Machine-learning estimates, not calculations

crystal & theory & remark & work of separation [J/m²] \\
\hline
CrB-type tantalum monoboride (010)/trigonal platinum diselenide (0001) & ML-estimated r²SCAN+rVV10 & - & 2.9 \\
rhombohedral RbLaO$_2$(0001)/hexagonal molybdenum ditelluride (0001) & ML-estimated r²SCAN+rVV10 & - & 0.3 \\
Immm V3B4(001) on R-3m HgIn(01-12) & ML-estimated r²SCAN+rVV10 & - & 2.9 \\
tetragonal zinc cyanamide (110)/tetragonal copper gallium sulfide (101) & ML-estimated r²SCAN+rVV10 & - & 1.3 \\
FeB-type titanium monoboride (001)/tetragonal InGaAs$_2$(100) [zincblende (110)] & ML-estimated r²SCAN+rVV10 & this method failed a lab check: work of separation & 2.3 \\
P63/mmc Pr(0001) on Fd-3m HfMo2(100) & ML-estimated r²SCAN+rVV10 & - & 3.1 \\
orthorhombic zirconium monosilicide (010)/cubic aluminum phosphide (110) & ML-estimated r²SCAN+rVV10 & this method failed a lab check: work of separation & 1.3 \\
tetragonal titanium trialuminide (101)/tetragonal TiGa$_3$(001) & ML-estimated r²SCAN+rVV10 & - & 3 \\
Cmcm CaTi2O4(010) on I41/amd GdVO4(110) & ML-estimated r²SCAN+rVV10 & this method failed a lab check: work of separation & 2 \\
face-centered cubic palladium(110)/cubic Co$_2$MnSi(211) & ML-estimated r²SCAN+rVV10 & - & 4.6 \\
Pnna GeAsSe(001) on R-3m B(01-12) & ML-estimated r²SCAN+rVV10 & - & 2.2 \\
trigonal tantalum hemicarbide (01$\bar{1}$1)/hexagonal chromium aluminum carbide (10$\bar{1}$0) & ML-estimated r²SCAN+rVV10 & - & 2.8 \\
orthorhombic tungsten diphosphide (010)/orthorhombic cadmium diphosphide (100) & ML-estimated r²SCAN+rVV10 & this method failed a lab check: work of separation & 1 \\
Im-3m V(110) on C2/m CuAl(10-1) & ML-estimated r²SCAN+rVV10 & - & 3.6 \\
cubic ZrRu(100)/hexagonal copper scandium oxide (10$\bar{1}$0) & ML-estimated r²SCAN+rVV10 & this method failed a lab check: work of separation & 2.5 \\
R-3m Bi(0001) on I4/mmm In(101) & ML-estimated r²SCAN+rVV10 & - & 0.6 \\